Please note that all values here are machine-learned estimates of the indicated method's results, not actual calculations or measurements. Some random noise has been added.

With the ML-predicted HSE06 functional, the neutral binding energy (referenced to the two isolated neutral defects, positive if pairing is favoured) for the nearest-neighbour pair of a single iron atom replacing W and titanium occupying one W site in single-layer WSe₂ works out to 0.7 eV.
This section concerns the vacancy-centred SnSe2V cluster in diamond cubic Si (Fd-3m) (remark: all defects neutral), whose total vacancy-dopant binding energy in ML-predicted HSE06 is 5.7 eV.
The ML-predicted r2SCAN prediction for the interfacial segregation energy of an interstitial sulfur atom at the boundary between Si(110) and a film of ZrSi (remark: an idealized interface) is -1.5 eV.
The relaxed separation work (lower of the values for leaving the impurity on the film or on the substrate) obtained with ML-predicted r2SCAN for TiN(001)/NiGe(210) with 5.0e14 titanium atoms per square centimetre between film and substrate (remark: not checked against measurements) is 1.39 J/m².
If ML-predicted HSE06 is used for the Co–Hf complex (Co_Si–Hf_i) in zinc blende SiGe (an ordered alloy), the resulting pairing energy (neutral pair from neutral constituents, positive = bound) is 2.4 eV.
